Estimates, from a fitted model

# ML-estimated fundamental gap [eV]; ML-estimated atomic volume Ω [Å³/atom]; ML-estimated bulk modulus [GPa]
W₄Tm₂Se₂O₁₉, 3.77 13.59 71
Re₃S₄Cl, 1.85 21.0 26.1
AgLiTe₄, 0.55 28.1 30.5
EuCa₃Fe₃.₈Mn₀.₂O₁₂ (space group No. 204), 0.95 11.07 169
PH₆SiBO₂Cl₂, 5.74 14.04 11.4
PbAsO₂Br, 2.97 19.36 45.9
GeLaNaSe4, 2.38 27.6 28.1
CdBe₃C₆N₆Cl₂O₆, 5.37 15.81 23.1
V₁.₁Se₀.₂S₁.₈, 0.29 17.12 75
Ti₀.₉₆Si₀.₀₄Se₂ (space group No. 164), 0.08 21.8 37.6
Pr₀.₇₅Bi₁.₂₅Ru₂O₆.₉₄, 0.09 12.37 171
LiGa₀.₃In₀.₇O₂, 4.24 10.42 110
SnPO₃, 4.07 16.16 17.8
Sr₃Se₃V₀.₇₅Cl₀.₂₅O₈, 3.08 16.14 56
SSe2I2O11, 3.33 15.32 30.3
Sr₀.₂Ba₀.₈Cl₂O₈, 8.28 13.85 36.4